- Fm-3m Ag(111) on Im-3 IrAs3(110): ML-r2SCAN+rVV10 (remark: this method failed a lab check) work of interfacial separation 1.70 J m⁻²
- PdCoO2 on GaN(000-1): ML-r2SCAN with HSE06 band edges (remark: this method failed a lab check) φBn 1.49 eV
- CaSnF6(01-12)/tetragonal ZrO2(101) interface: ML-r2SCAN+rVV10 (remark: this method failed a lab check) work of interfacial separation 0.94 J m⁻²
- Bi2NbHf (P21/m): ML-r²SCAN bulk resistivity at room temperature 28.5 uOhm cm
- Na2CS3 (C2/c), (001) surface: ML-r2SCAN+rVV10 surface energy per unit area 0.26 J m⁻²
- Sr3Zn3Te2O12 (Ia-3d), neutral Zn vacancy, Zn-rich: ML-r²SCAN ΔEf 6.93 eV
- Pb(111)/1L-MoSSe (Se side down): ML-r2SCAN+rVV10 with HSE06 band edges (remark: this method failed a lab check) φBn 0.60 eV
- InTi3 (Cmcm): ML-PBEsol G 48.4 GPa
- LaRh(010)/Ti(10-11) interface: ML-r2SCAN+rVV10 (remark: this method failed a lab check) work of interfacial separation 2.61 J m⁻²
- Pd2Al3KO9 (P63/mmc): ML-r²SCAN effective mass of electrons 4.2 mₑ
- Al10Er5Sr4Ge6 (P-3m1): ML-r²SCAN bulk resistivity at room temperature 56 uOhm cm
- Y4B6Ir2Pt3Rh9 (P4/mmm): ML-r²SCAN incompressibility 221 GPa
- Chevrel phase Mo6InS8: ML-r²SCAN E_form -0.77 eV atom⁻¹
- YCd3Hg8Se12 (110) (P1): ML-r2SCAN+rVV10 surface energy per unit area 0.34 J m⁻²
- amorphous La58Sr24Zr10N8 oxide: ML-r2SCAN with HSE06's shift (remark: a learned potential made the glass; this method failed a lab check) estimated Tauc bandgap Eg 4.07 eV
- TaCoAlSi metallic glass (atomic ratio Ta:Co:Al:Si = 61:32:4:3): ML-r²SCAN (remark: a learned potential made the glass; the modulus is about 15% above a fully relaxed glass's) elastic modulus 156 GPa
- HfLi2F6 (11-22) (P-31m): ML-r²SCAN IP 9.75 eV
- ScCo8Zr3 (R3m): ML-r²SCAN incompressibility 158 GPa
- CuYO2 (R-3m), point defect H_i: ML-DD-RSH-CAM (remark: further charges may be stable) (0/-) level relative to the valence band maximum 3.02 eV
- P2Te2S9 (Cc): ML-r2SCAN+rVV10 effective mass of electrons 2.14 mₑ
- Cr4AlAgSe8 (F-43m): ML-r2SCAN and HSE06 optical dielectric constant 9.1
- monolayer PtTe2 on In(101): ML-r2SCAN+rVV10 with HSE06 band edges (remark: this method failed a lab check) φBn 0.60 eV
- AlTi4N3(0001)/AlInN2(100) [wurtzite (11-20)] interface: ML-r2SCAN+rVV10 (remark: this method failed a lab check) work of interfacial separation 3.95 J m⁻²
- NiHf4YB6 (P-3m1): ML-r²SCAN bulk resistivity at room temperature 37.4 uOhm cm
- Ba6Ca4As5N5O15 (P-1), (110) surface, from the bulk band edges: ML-r²SCAN IP 4.43 eV
- Sr solute in hcp Co at 550 K: ML-r²SCAN free energy of grain boundary segregation -1.87 eV
- PdCoV14Se2O26 (20-1) (C2/m): ML-r²SCAN IP 4.94 eV
- VPd4Zn (P4/mmm), (112) surface: ML-r²SCAN workfunction 4.62 eV
- CdCaBaAs2 (Cmc21): ML-r2SCAN+rVV10 estimated Eg 1.03 eV
- Ge2SbO6 (P42/mnm), O migration by the interstitial mechanism, path: the easiest: ML-r2SCAN on a learned potential's paths diffusion energy barrier 0.72 eV
- GaCu2YSr2O7 (Ima2): ML-r²SCAN effective mass of electrons 1.05 mₑ
- Al4Nb3Sc9B16 (P6/mmm): ML-r²SCAN E_form -0.79 eV atom⁻¹